A fitted model's guesses:

We ran ML-r2SCAN on a neutral vacancy on the Ge sublattice (V_Ge) in K4Al3Ge3O12I (P-43n) (Ge-rich) and found that its E_form is 10.24 eV.
When Ga17.2Al17.2In5.6O60 glass is calculated with ML-r2SCAN with HSE06's shift (remark: a learned potential made the glass; this method failed a lab check), the estimated Tauc optical gap is 3.60 eV.
When AlN(0001) with an YNi overlayer is calculated with ML-r2SCAN with HSE06 band edges (remark: this method failed a lab check), the n-SBH is 2.63 eV.
We ran ML-r2SCAN with HSE06's shift on amorphous Zr47Ni34Si19 oxide (remark: a learned potential made the glass; this method failed a lab check) and found that its estimated Tauc optical gap is 4.93 eV.
We ran ML-r2SCAN on Bi and Zr on each other's sites in ZrBi3 (I4/mmm) (charge: 0) and found that its close anti-site pair energy is 1.96 eV.
When CaLaPt2As2 (P-3m1) is calculated with ML-HSE06, the estimated band gap Eg is 0.00 eV.
We ran ML-r2SCAN+rVV10 with HSE06 band edges on a film of GeTe(100) [Fm-3m] on LaLuO3(001) [Pnma] and found that its valence band offset (GeTe relative to LaLuO3) is 3.21 eV.
We ran ML-r2SCAN, quasi-harmonic to first order on Th2Tl3 (P4/m) and found that its average linear CTE at room temperature (r2SCAN) is 14.4 ppm/K.
When the (011) facet of Tl2Te3 (Pnma) is calculated with ML-r2SCAN+rVV10, the E_vac − E_VBM is 4.56 eV.
We ran ML-r2SCAN on PdSiS3 (Pbam) and found that its low-frequency dielectric constant is 7.5.
When YZn3Ag4RhW (P4/nmm) is calculated with ML-r2SCAN, the Drude plasma energy ħΩ_p is 4.50 eV.
We ran ML-r2SCAN+rVV10 with HSE06 band edges on CaBr2(010) [Pnnm] contacted by CuAl2(110) [I4/mcm], fit 2 (remark: this method failed a lab check) and found that its n-SBH is 2.59 eV.
When a native O interstitial (O_i) in C11H4O3S2 (P21) (in the growth that favours it most) is calculated with ML-r2SCAN+rVV10 with HSE06 band edges (remark: further charges may be stable), the formation energy for EF in the middle of the band gap is 1.21 eV.
When a film of Sn(100) on TaSi2(10−11) is calculated with ML-r2SCAN+rVV10 (remark: this method failed a lab check), the W_sep is 1.75 J/m².
When Zr6C3Ge2 (C2/m) is calculated with ML-r2SCAN, the intrinsic resistivity at 300 K is 45.0 μΩ-cm.
We ran ML-r2SCAN on IrAsTe (P21/c) and found that its hole mass is 0.33 m₀.
When monolayer GaSe on NbS2 is calculated with ML-r2SCAN+rVV10, the ideal work of separation (unrelaxed) is 0.27 J/m².
When InGaP2(001) with a MgAg overlayer is calculated with ML-r2SCAN, the interfacial energy γ is 0.29 J/m².
When Si(001) with a CoAs overlayer is calculated with ML-r2SCAN with HSE06 band edges (remark: this method failed a lab check), the n-SBH is 0.54 eV.
When HfO2 with a crystalline PtCaN2 metal gate is calculated with ML-r2SCAN (remark: a learned potential made the glass), the work of separation W_sep without relaxation is 2.38 J/m².
We ran an ML model of a dielectric-dependent hybrid+SOC on the LaInO3/KxAg1−xNbO3 (x = 0.5) interface, pseudomorphic on BaTiO3(001) (remark: this method failed a lab check) and found that its valence band offset (LaInO3 relative to K0.5Ag0.5NbO3) is -0.22 eV.
We ran ML-r2SCAN on Ba9Ti3Co8Sn3Pd9 (P-62m) and found that its intrinsic resistivity at 300 K is 97 μΩ-cm.
When Ac3Ta2Ru3Rh5O26 (F-43m) is calculated with ML-r2SCAN (remark: without LO-TO splitting), the maximum zone-center phonon frequency (no LO-TO splitting) is 768 1/cm.
When Tl5TiF9 (Pmc21) is calculated with ML-r2SCAN, the formation enthalpy is -2.55 eV/atom.